This document contains no calculations or measurements, only machine-learned estimates of what each named method would give. Some random noise has been added.

The ML-estimated HSE06 number for the pairwise binding energy of an extra Nb atom between lattice sites and Cr at an interstitial site in adjacent positions in the zinc-blende ZnTe lattice (remark: all defects neutral) is 2.39 eV.
ML-estimated HSE06 | the nearest-neighbour pair of an extra Ta atom between lattice sites and one W atom in an interstitial position in InP | pairing energy (isolated neutral defects minus neutral pair, positive if bound) | about 1.84 eV
For the P-on-O substitution immediately neighbouring a single Mo interstitial in ZrSiO4 (I41/amd) (remark: all defects neutral), the binding energy at the ML-estimated HSE06 level of theory is about 5.0 eV.
The defect binding energy (pair and separate parts all uncharged, positive means bound) that ML-estimated HSE06 assigns to one Ni atom in an interstitial position directly beside Mo at an interstitial site in rutile TiO2 is -0.2 eV.
What does ML-estimated HSE06 give for the pair binding strength (energy by which the neutral pair lies below its separate neutral constituents) of a single Na atom replacing Sr adjacent to a single Hf interstitial in tetragonal SrTiO3? 5.6 eV.
Turning to the 1NN complex of substitutional C on the O site with one P atom in place of a host Al atom in LaAlO3 (R-3c), the ML-estimated HSE06 binding energy (cost of moving the two defects far apart, all species neutral) amounts to 5.1 eV.
ML-estimated HSE06 pair binding energy (neutral charge states, negative if unbound) for Cu occupying one Be site directly beside Nb substituting for Be in wurtzite BeO: about 6.8 eV.
The short answer is that the ML-estimated HSE06 pairing energy (isolated neutral defects minus neutral pair, positive if bound) for the Bi-on-W substitution next to the Sc adatom in monolayer WS2 is 2.6 eV.
The ML-estimated HSE06 prediction for the neutral binding energy (referenced to the two isolated neutral defects, positive if pairing is favoured) of WS2 (P63/mmc) containing Hf occupying one W site and a single Br atom replacing S as nearest neighbours is about 1.8 eV.
With ML-estimated HSE06, the pair binding energy (neutral charge states, negative if unbound) for the nearest-neighbour configuration of substitutional Mn on the Sn site and Ti at an interstitial site in rutile SnO2 is 3.92 eV.
The ML-estimated HSE06 pairing energy (isolated neutral defects minus neutral pair, positive if bound) for an interstitial Ru atom and substitutional P on the Ca site side by side in fluorite CaF2 is about 3.7 eV.
With exchange and correlation described by ML-estimated HSE06, the binding energy (drop in energy from two distant neutral defects to one neutral pair) for a vacancy on the La sublattice in the first coordination shell of interstitial Nb in hexagonal La2O3 is 8.6 eV.
The ML-estimated HSE06 result for the neutral-pair binding energy of the nearest-neighbour pair of substitutional P on the As site and P occupying one As site in zinc-blende GaAs is 0.7 eV.
Modelling interstitial H paired with Al at a site normally held by In at nearest-neighbour distance in zinc-blende InP (remark: all defects neutral) with ML-estimated HSE06, one finds that the binding energy is 0.40 eV.
